Estimates for ideal, clean interfaces

| compound | theory | remark | ideal work of separation [J/m^2] |
|---|---|---|---|
| Sc(0001) on top of Sr-terminated SrZrO$_3$(010) | ML-estimated r2SCAN+rVV10 | this method failed a lab check: a work of adhesion's change between two substrates | 1.39 |
| F$\bar{4}$3m CuI(100) on a Fm$\bar{3}$m SrSe(100) substrate | ML-estimated r2SCAN+rVV10 | - | 0.54 |
| Cd(0001) on top of SnO$_2$(101) | ML-estimated r2SCAN+rVV10 | this method failed a lab check: a work of adhesion's change between two substrates | 1.15 |
| Pnma Co$_2$Si(100) on a P6$_3$/mmc Ru(0001) substrate | ML-estimated r2SCAN+rVV10 | - | 4.69 |
| R32 Ni$_3$S$_2$(10$\bar{1}$1) on a P$\bar{6}$m2 WN(0001) substrate | ML-estimated r2SCAN+rVV10 | - | 3.45 |
| P2$_1$3 PtAl(111) on a P6$_3$mc InN(10$\bar{1}$0) substrate | ML-estimated r2SCAN+rVV10 | this method failed a lab check: work of separation | 2.81 |
| W(110) on top of Mo-terminated Mo$_3$Si(110) | ML-estimated r2SCAN+rVV10 | this method has passed no lab check, and failed one on pairs that react | 5.19 |
| P6$_3$22 Ni$_3$N(10$\bar{1}$1) on a Fd$\bar{3}$m NdMg$_2$(110) substrate | ML-estimated r2SCAN+rVV10 | - | 3.56 |
| R$\bar{3}$m KPrS$_2$(10$\bar{1}$4) on a R$\bar{3}$m NaInS$_2$(10$\bar{1}$4) substrate | ML-estimated r2SCAN+rVV10 | - | 0.5 |
| Pm-3m FeNi3(111) on P4/mmm Ba2Nb5O9(001) | ML-estimated r2SCAN+rVV10 | - | 2.02 |
| P6$_3$/mmc VP(10$\bar{1}$0) on a Pnnm NiSb$_2$(101) substrate | ML-estimated r2SCAN+rVV10 | - | 1.93 |
| Cmme Pb$_2$OClF(010) on an I4/m Ba$_2$CaWO$_6$(110) substrate | ML-estimated r2SCAN+rVV10 | - | 0.43 |
| Fm$\bar{3}$m Cu(110) on a Pm$\bar{3}$n Nb$_3$Ge(100) substrate | ML-estimated r2SCAN+rVV10 | - | 3.59 |
| Cu(001) on top of MgAl$_2$O$_4$(001) | ML-estimated r2SCAN+rVV10 | this method failed a lab check: a work of adhesion's change between two substrates | 0.78 |
| Cmcm NiB(010) on I-4 ZnAl2Te4(100) | ML-estimated r2SCAN+rVV10 | this method failed a lab check: work of separation | 0.72 |
| Pnma ZrGe(110) on a Cmce BaSiN$_2$(010) substrate | ML-estimated r2SCAN+rVV10 | this method failed a lab check: work of separation | 0.77 |
| I-42d ZnSnAs2(110) on Fm-3m LiI(110) | ML-estimated r2SCAN+rVV10 | - | 0.59 |
| Fm$\bar{3}$m Cu(110) on a Fd$\bar{3}$m Bi$_2$Ru$_2$O$_7$(110) substrate | ML-estimated r2SCAN+rVV10 | - | 2.19 |
| Pm-3m LiTl(111) on Fm-3m SrF2(111) | ML-estimated r2SCAN+rVV10 | this method failed a lab check: work of separation | 0.67 |
| P4$_2$/ncm AuBr(001) on a R$\bar{3}$ ZnTiO$_3$(0001) substrate | ML-estimated r2SCAN+rVV10 | - | 0.32 |
| Fm$\bar{3}$m Pb(100) on a Cc Cu$_2$GeSe$_3$(010) substrate | ML-estimated r2SCAN+rVV10 | this method failed a lab check: work of separation | 0.76 |
| Fm$\bar{3}$m NdSe(100) on an I4/mmm Ba$_2$ZrO$_4$(001) substrate | ML-estimated r2SCAN+rVV10 | this method failed a lab check: work of separation | 1.26 |
| P6$_3$/mmc Tm(0001) on a R$\bar{3}$m KErS$_2$(10$\bar{1}$1) substrate | ML-estimated r2SCAN+rVV10 | this method failed a lab check: work of separation | 1.48 |
| P4/mcc NbTe4(100) on I-4 BAsO4(100) | ML-estimated r2SCAN+rVV10 | this method failed a lab check: work of separation | 0.3 |
| Fm$\bar{3}$m Cu(110) on a Fm$\bar{3}$m SrSe(100) substrate | ML-estimated r2SCAN+rVV10 | this method failed a lab check: work of separation | 0.99 |
| I4$_1$md TaAs(001) on a C2/c Nb$_2$O$_5$(111) substrate | ML-estimated r2SCAN+rVV10 | this method failed a lab check: work of separation | 2.78 |
| Imma BaAg$_2$(011) on a Cmcm TiSi$_2$(021) substrate | ML-estimated r2SCAN+rVV10 | - | 1.49 |
| Pm$\bar{3}$m Sc$_3$InN(100) on a Fm$\bar{3}$m Ag(100) substrate | ML-estimated r2SCAN+rVV10 | - | 2.14 |
| cubic Tl₂PtCl₆(110)/cubic OsSi(110) junction | ML-estimated r2SCAN+rVV10 | - | 0.9 |
| Pm$\bar{3}$m TmIn$_3$(110) on a F$\bar{4}$3m AlSb(110) substrate | ML-estimated r2SCAN+rVV10 | this method failed a lab check: work of separation | 1.56 |
| Fm$\bar{3}$m Li$_2$Te(110) on a Pna2$_1$ BeSiN$_2$(010) substrate | ML-estimated r2SCAN+rVV10 | - | 0.73 |
| P63/mmc Mo2GaC(0001) on Pm-3m NbO(110) | ML-estimated r2SCAN+rVV10 | - | 2.63 |